Approximate values: calculated results with some random noise added.

For Cu₂Sb on a GaN(0001) substrate (remark: this method failed its lab check), approximate r²SCAN with HSE06 band edges gives the p-type Schottky barrier height as about 1.64 eV.
Next is Pt₅Ga₃ on a 3C-SiC(110) substrate (remark: this method failed its lab check), where approximate r²SCAN with HSE06 band edges puts the p-type Schottky barrier height at about 1.65 eV.
The approximate r²SCAN+rVV10 with HSE06 band edges value of the p-type Schottky barrier height for trigonal Ta₂C(011̄1) deposited on cubic Mg₃NF₃(100) (remark: this method failed a lab check: a barrier's change between two metals on one substrate) is about 3.2 eV.
Next is NbB on a β-Ga₂O₃(001) substrate (remark: this method failed its lab check), where approximate r²SCAN with HSE06 band edges puts the p-type Schottky barrier height at about 3.95 eV.
